Task: estimate the ML-DFT-r2SCAN result for La dissolved in Al at 900 K.
Answer: free energy of segregation to grain boundaries -1.78 eV

Task: estimate the ML-DFT-r2SCAN result for Rh in Co at 550 K.
Answer: free energy of segregation to grain boundaries -0.23 eV

Task: estimate the ML-DFT-r2SCAN result for Nb dissolved in Co at 550 K.
Answer: free energy of segregation to grain boundaries -0.55 eV

Q: What does ML-DFT-r2SCAN give for Tc dissolved in Cu at 800 K?
A: The free energy of segregation to grain boundaries is -0.29 eV.

Q: What does ML-DFT-r2SCAN give for the Tc impurity in HCP Co at T = 650 K?
A: The free energy of segregation to grain boundaries is -0.22 eV.

Q: What does ML-DFT-r2SCAN give for Ru dissolved in Au at 600 K?
A: The free energy of segregation to grain boundaries is -0.10 eV.

Q: What does ML-DFT-r2SCAN give for Cr dissolved in Cu at 850 K?
A: The free energy of segregation to grain boundaries is -0.30 eV.

Task: estimate the ML-DFT-r2SCAN result for Mn in Ir at 700 K.
Answer: free energy of segregation to grain boundaries -0.15 eV